# Approximate values from a learned model

- amorphous AsSbTeSe (atomic ratio As:Sb:Te:Se = 44:34:11:11): ML-HSE (remark: a learned potential made the glass) estimated bandgap without tail states 1.4 eV
- O3SrZr [R-3], (01-12) facet, from the bulk band edges: ML-HSE IP 5.9 eV
- K2Rb4Ti3O9 [C2/c]: ML-r2SCAN+rVV10 formation energy from the elements -2.6 eV/atom
- Ge2Lu2O7 [Fd-3m]: ML-r²SCAN elastic shear modulus 131 GPa
- Al0.125Ga0.875Sb/Al0.4375Ga0.5625As0.0625Sb0.9375 on GaSb(001): ML-HSE06 + spin-orbit coupling (remark: this method failed a lab check) valence band step from the second layer to the first layer 0.2 eV
- single-layer MoS2 on a Ga (010) electrode: ML-r2SCAN+rVV10 with HSE06 band edges (remark: this method failed a lab check) n-type barrier height 0.5 eV
- amorphous Si37Ti34Al29 oxide: ML-r²SCAN (remark: a learned potential made the glass) estimated bandgap with tail states 3.0 eV
- AlGaInP3 [Imm2], Al-on-Ga antisite defect (Al_Ga), optimal growth conditions for forming the defect: ML-r2SCAN+rVV10 with HSE06 band edges (remark: further charges may be stable) defect formation energy with EF halfway between the VBM and CBM 0.0 eV
- O4Pd3Y12Zn [P1]: ML-r2SCAN+rVV10 elastic shear modulus 37 GPa
- In0.375Ga0.625As0.8125Sb0.1875/InP on InP(001): ML-HSE06 + spin-orbit coupling (remark: this method failed a lab check) valence band step from the second layer to the first layer 0.7 eV
- K2WOCl5 [Pnma], (011) surface, from the bulk band edges: ML-HSE IP 6.3 eV
- BaSc3C2N [C2/c]: ML-r²SCAN elastic shear modulus 47 GPa
- TaCo2Ga/3C-SiC (100) interface: ML-r2SCAN with HSE06 band edges (remark: this method failed a lab check) n-type barrier height 0.5 eV
- amorphous Si–B–Al–O (24.9 at.% Si, 7.4 at.% B, 2.8 at.% Al and 65 at.% O): ML-r2SCAN+rVV10 (remark: a learned potential made the glass) per-atom formation energy -2.9 eV/atom
- V2Ga5/AlGaAs2 (110) interface: ML-r²SCAN interfacial energy γ 1.1 J/m²
- As2Cu3MgO13Sr4 [P-1]: ML-r²SCAN formation energy from the elements -2.1 eV/atom